Estimated by a model fitted to DFT

1. β-Ga2O3, Mo atom occupying a Ga site next to an O_i interstitial: ML-predicted HSE06 fixed-charge binding energy (q = 0) 1.49 eV
2. 4H-SiC, substitutional Cl on the C site in the first coordination shell of one F atom in place of a host C atom: surrogate HSE06 binding energy (positive if they attract) (Cl_C(+2) + F_C(+1) → Cl_C–F_C(+3)) 0.51 eV
3. polar orthorhombic HfO2, complex of Lu replacing a Hf atom and Sr substituting for Hf: surrogate HSE06 binding energy (positive if they attract) (Lu_Hf(0) + Sr_Hf(+1) → Lu_Hf–Sr_Hf(+1)) 0.41 eV
4. Si, lithium interstitial adjacent to a vanadium interstitial: ML-predicted HSE06 E_bind (energy released on pairing) for Li(i)^+1 + vanadium(i)^0 + e⁻ → (Li(i)–vanadium(i))^0 0.65 eV
5. α-quartz GeO2 [P3121], Ge vacancy in the first coordination shell of substitutional K on the Ge site: estimated HSE06 binding energy (attraction positive) for K_Ge(0) + v_Ge(0) → K_Ge–v_Ge(0) 4.28 eV
6. corundum (Al2O3), Y occupying one Al site directly beside a single Lu atom replacing Al: ML-HSE06 binding energy for all-neutral constituents 0.07 eV
7. 2H-MoS2 [P63/mmc], Sr on Mo's site next to interstitial Cl: ML-estimated HSE06 binding energy of the neutral pair 1.74 eV
8. wurtzite GaN, 1NN complex of Cl at a site normally held by N with a single B atom replacing Ga: ML-predicted HSE06 binding energy for E_F pinned at the conduction band's bottom 1.26 eV
9. In0.5Ga0.5As, with In and Ga in alternate (001) planes (the real alloy is mostly random), one Ge atom in place of a host In atom next to substitutional La on the Ga site: ML-predicted HSE06 binding energy when E_F lies at the valence band's top 0.19 eV
10. low quartz (SiO2), N on O's site next to interstitial Cu: ML-predicted HSE06 binding energy of the -2 complex -0.25 eV
11. cubic InP [F-43m], Cd occupying one In site as a nearest neighbour of the Fe interstitial: ML-HSE06 equilibrium binding energy at mid-gap 0.52 eV
12. zinc-blende GaAs [F-43m], C_As-W_Ga complex: ML-predicted HSE06 defect-pair binding energy for C_As(-1) + W_Ga(+2) → C_As–W_Ga(+1) 0.67 eV
13. bixbyite In2O3, V_O defect and Be at a site normally held by In side by side: ML-predicted HSE06 complex binding energy for total charge +2 1.12 eV
14. zinc-blende AlAs [F-43m], Cl on the As site paired with an As vacancy: ML-HSE06 binding energy (positive if they attract) (Fermi level at the valence band's top) -0.92 eV
15. wurtzite AlN [P63mc], nearest-neighbour pair of substitutional Zr on the Al site and the Mn-on-Al substitution: estimated HSE06 binding energy (positive if they attract) (Mn_Al(0) + Zr_Al(+1) → Mn_Al–Zr_Al(+1)) 0.22 eV
16. monoclinic ZrO2 [P21/c], single W atom replacing Zr adjacent to substitutional In on the Zr site: ML-estimated HSE06 binding energy at E_F = the host's own trapped hole's level 0.01 eV
17. InGaZnO4 [P2/m], complex of Ti replacing a Ga atom and W in place of one In atom, an ordered alloy: ML-estimated HSE06 binding energy (Fermi level at the conduction band's bottom) -0.21 eV
18. 2H-WS2, Al_W-C_i complex: estimated HSE06 binding energy with the Fermi level at the conduction band's bottom 1.66 eV